Machine-learning estimates, not calculations

Ba(110) on N-ended TaN(11−21) (ε-TaN structure); ML-estimated r2SCAN+rVV10 (remark: this method has passed no lab check, and failed one on pairs that react); W_sep: 2.26 J m-2
Fm-3m YSb(100) on Pmc21 ScAlN2(010) [wurtzite (10-10)]; ML-estimated r2SCAN+rVV10 (remark: this method failed a lab check: work of separation); W_sep: 1.17 J m-2